Machine-learning estimates for materials that may not exist:

Calculations on CuAg4GeMo2Ru4 (space group P4/mmm) with ML-r2SCAN yield a states at the Fermi level of 0.474 per eV per atom.
With ML-r2SCAN, we obtain for In2CoZr (space group Cmcm, no. 63) a states at the Fermi level of 0.393 per eV per atom.
With ML-r2SCAN, we obtain for AlPt6Pd (space group P4/mmm, no. 123) a states at the Fermi level of 1.01 per eV per atom.
Calculations on Mg8Pd2P (space group C2/m) with ML-r2SCAN yield a states at the Fermi level of 0.305 per eV per atom.
Calculations on Au6RuIr3ScMg5 (space group R3m, no. 160) with ML-r2SCAN yield a states at the Fermi level of 0.412 per eV per atom.
With ML-r2SCAN, we obtain for AgLa5Si2 (space group I4/mcm, no. 140) a states at the Fermi level of 0.89 per eV per atom.
With ML-r²SCAN+rVV10, we obtain for PdSrSb2 (space group Cmcm, no. 63) a states at the Fermi level of 0.327 per eV per atom.
With ML-r2SCAN, we obtain for Ru3In9Si (space group P63/mmc) a states at the Fermi level of 0.368 per eV per atom.
Calculations on Cu5Pd6Zn (space group Cmmm, no. 65) with ML-r2SCAN yield a states at the Fermi level of 0.256 per eV per atom.
With ML-r2SCAN, we obtain for In9Cu3Y2 (space group C2/m, no. 12) a states at the Fermi level of 0.335 per eV per atom.
Calculations on Zn6GaCu2Ru (space group Fm-3m) with ML-r2SCAN yield a states at the Fermi level of 0.297 per eV per atom.
Calculations on Cu5Fe3 (space group P4/mmm) with ML-r2SCAN yield a states at the Fermi level of 0.512 per eV per atom.
Calculations on Au5Se3 (space group I4/mcm, no. 140) with ML-r²SCAN+rVV10 yield a states at the Fermi level of 0.229 per eV per atom.
With ML-r²SCAN+rVV10, we obtain for Ti2Co2Te7PPd2 (space group C2/m, no. 12) a states at the Fermi level of 0.431 per eV per atom.
Calculations on ThSc2Co (space group Pnma) with ML-r²SCAN+rVV10 yield a states at the Fermi level of 0.98 per eV per atom.
Calculations on Al2Y3 (space group Immm, no. 71) with ML-r2SCAN yield a states at the Fermi level of 0.629 per eV per atom.
Calculations on ZrCoAl (space group P-62m) with ML-r2SCAN yield a states at the Fermi level of 0.599 per eV per atom.
Calculations on GaSc6La4Si19 (space group Amm2, no. 38) with ML-r2SCAN yield a states at the Fermi level of 0.367 per eV per atom.
With ML-r2SCAN, we obtain for Al5IrLa (space group P4/mmm, no. 123) a states at the Fermi level of 0.257 per eV per atom.
Calculations on Ba3YSe4 (space group Cmmm) with ML-r²SCAN+rVV10 yield a states at the Fermi level of 0.266 per eV per atom.
Calculations on Au3RuCu2 (space group P4/mmm, no. 123) with ML-r2SCAN yield a states at the Fermi level of 0.435 per eV per atom.
With ML-r2SCAN, we obtain for GaPd6Sb (space group P4/mmm, no. 123) a states at the Fermi level of 0.244 per eV per atom.
With ML-r2SCAN, we obtain for Co2Ga (space group Fddd, no. 70) a states at the Fermi level of 0.591 per eV per atom.
With ML-r2SCAN, we obtain for Zn5Ti2Mg10Hf3 (space group Fm-3m, no. 225) a states at the Fermi level of 0.450 per eV per atom.
Calculations on Rh2Ir2Ga3Sn (space group Cm) with ML-r2SCAN yield a states at the Fermi level of 0.327 per eV per atom.
Calculations on Pt7Hf2 (space group P3m1, no. 156) with ML-r2SCAN yield a states at the Fermi level of 0.408 per eV per atom.
Calculations on Ga3NiLi2 (space group P-3m1, no. 164) with ML-r2SCAN yield a states at the Fermi level of 0.241 per eV per atom.
Calculations on Cu4PtAg3 (space group P4/mmm, no. 123) with ML-r2SCAN yield a states at the Fermi level of 0.266 per eV per atom.
With ML-r²SCAN+rVV10, we obtain for Pb2AuF (space group Cm, no. 8) a states at the Fermi level of 0.195 per eV per atom.
Calculations on FSn8 (space group I4/mmm) with ML-r2SCAN yield a states at the Fermi level of 0.428 per eV per atom.
With ML-r2SCAN, we obtain for Ni2Ti3Sc5O30 (space group P-421m, no. 113) a states at the Fermi level of 0.181 per eV per atom.
With ML-r2SCAN, we obtain for Sn7Ti8Sb7Se34 (space group P1, no. 1) a states at the Fermi level of 0.167 per eV per atom.